compound  symmetry  system  theory  remark  result
ZnGa3ON3  P1  Si_Ga  ML-r2SCAN with HSE06 band edges  further charges may be stable  ε(0/+1) − E_v 2.59 eV
KMg3H8  P21/m  -  ML-DFT-r2SCAN  -  hole effective mass 1.70 m₀
SrAsS2F  P-1  -  ML-r2SCAN+rVV10  -  electron band mass 0.81 m₀
WSeS  P-3m1  P on S's site, in the growth that favours it most  ML-r2SCAN+rVV10 with HSE06 band edges  further charges may be stable  energy of defect formation with the Fermi level at the gap centre 0.49 eV
SrTi6N8  Imm2  neutral V_Sr, Sr-rich  ML-DFT-r2SCAN  -  formation enthalpy 3.92 eV
amorphous WAsSe (atomic ratio W:As:Se = 31:11:58)  -  -  ML-r2SCAN with HSE06's shift  a learned potential made the glass; this method failed a lab check  predicted Tauc gap energy E_T 1.87 eV
Ti3C2Cl2 contact to 1L InSe  -  -  ML-r2SCAN+rVV10  -  work per unit area to rigidly separate the interface 0.22 J/m²
hexagonal Zr (0001)/rhombohedral RbDyS2 (11-20) interface  -  -  ML-r2SCAN+rVV10  this method failed a lab check  interface separation energy 1.28 J/m²
amorphous Al24Si18.1O28.9N28.9  -  -  ML-DFT-r2SCAN  a learned potential made the glass  ε(0) 8.6
monolayer GeS on PtTe  -  -  ML-r2SCAN+rVV10  -  work per unit area to rigidly separate the interface 0.35 J/m²
La3Au3Zn  C2/m  -  ML-DFT-r2SCAN  -  plasma frequency 2.69 eV
Mg4P3Se  Pm  -  ML-r2SCAN+rVV10, quasi-harmonic to first order  -  r²SCAN orientation-averaged coefficient of linear thermal expansion at 300 K 12.2 ×10⁻⁶ K⁻¹
MgPdAl6  P4/mmm  (112) surface  ML-DFT-r2SCAN  -  workfunction 4.19 eV
GaN (10-10) with a VSn2 overlayer  -  -  ML-r2SCAN with HSE06 band edges  this method failed a lab check  E_c − E_F at the interface 0.85 eV
orthorhombic ZnSiN2 (010) on cubic Si (100)  -  -  ML-r2SCAN+rVV10 with HSE06 band edges  -  VBO (ZnSiN2 − Si) -2.50 eV
Ir (100) contact to 1L BiOBr  -  -  ML-r2SCAN+rVV10  -  work per unit area to rigidly separate the interface 0.71 J/m²